Machine-learning estimates, not calculations

A defect pair of the Cu interstitial and an Al vacancy in alpha-Al2O3 was studied in ML-predicted DFT-HSE06 (remark: shallow levels aren't counted), where its trap level Et − Ev (+1/0) equals 1.1 eV.
A defect pair of Sb incorporated on the Ga sublattice and Al incorporated on the Ga sublattice in β-Ga2O3 (C2/m, #12) was studied in ML-predicted DFT-HSE06 (remark: shallow levels aren't counted), where its trap level Et − Ev (+2/0) equals 3.39 eV.
Within ML-estimated DFT-HSE06, a defect pair of an O vacancy and Sc incorporated on the Ga sublattice in monoclinic GaInO4Zn (P2/m, #10) (an ordered alloy) (remark: shallow levels aren't counted) is found to have a trap depth Ec − Et (+2/0) of 0.42 eV.
Within estimated DFT-HSE06, Ca on Al's site next to P on N's site in wurtzite AlN (P63mc) is found to have a pairing energy (EF at the VBM, energy cost of separating the pair) of 3.12 eV.
Within ML-DFT-HSE06, C on Hf's site next to interstitial Cu in monoclinic HfO2 (P21/c) (remark: shallow levels aren't counted) is found to have a trap depth Ec − Et (-3/-4) of 0.25 eV.
Within surrogate DFT-HSE06, In on Zn's site next to Se on O's site in wurtzite ZnO (P63mc) is found to have a pairing energy (neutral pair from neutral constituents, energy cost of separating the pair) of -0.08 eV.
A defect pair of F incorporated on the O sublattice and C incorporated on the O sublattice in rutile O2Sn (P42/mnm, #136) was studied in ML-predicted DFT-HSE06 (remark: shallow levels aren't counted), where its trap level Et − Ev (+7/+5) equals 0.83 eV.
Diffusion of interstitial As in cuprite Cu2O (Pn-3m, #224) (-1 charge state) was studied in surrogate DFT-r2SCAN, where its migration barrier equals 0.58 eV.